According to ML-r²SCAN with HSE06 band edges, V3Ir on an InAlAs2 (001) substrate (remark: this method failed a lab check) has an electron Schottky barrier of 0.65 eV.
According to ML-r2SCAN meta-GGA, the interface between V3Au and amorphous ZrO2 (remark: a learned potential made the glass; this method failed a lab check) has a gate electrode EWF of 4.08 eV.
At the ML-r2SCAN meta-GGA level, Tm5H3 in I4/mmm shows an electrical resistivity at 300 K of 62 uOhm cm.
At the ML-r²SCAN with HSE06 band edges level, the Y_W defect in NaYW2O8 in P2/c (in the growth that favours it most) (remark: further charges may be stable) shows a formation energy for EF in the middle of the band gap of 3.63 eV.
According to ML-r2SCAN meta-GGA, Ca2Pt2Sb in C2/c has a plasma frequency ωp of 2.86 eV.
According to ML-HSE06+SOC, Al0.125Ga0.875As/InAs0.5P0.25Sb0.25 on GaAs(001) (remark: this method failed a lab check) has a VBO (Al0.125Ga0.875As relative to InAs0.5P0.25Sb0.25) of -0.69 eV.
According to ML-HSE06 hybrid DFT, BaZr5Ti5O20 in Pm has an ion-clamped dielectric constant of 5.00.
At the ML-r2SCAN meta-GGA level, Ba3CaSc3Al12Cu in Imm2 shows a rigidity modulus of 38.5 GPa.
At the ML-r2SCAN meta-GGA level, a (0001)-oriented Rh2In3 surface in P-3m1 shows a surface energy of 1.13 J m-2.
At the ML-r²SCAN+rVV10 level, BaI2 (001)/BaSnO3 (110) (remark: this method failed a lab check) shows a work per unit area to separate the interface into two free surfaces of 0.79 J m-2.
At the ML-r²SCAN+rVV10 level, amorphous Ge28Sb9Se63 (remark: a learned potential made the glass) shows a density (d) of 4.45 g cm⁻³.
According to ML-r2SCAN meta-GGA, ScTaCo3B in R-3m has a plasma frequency ωp of 2.69 eV.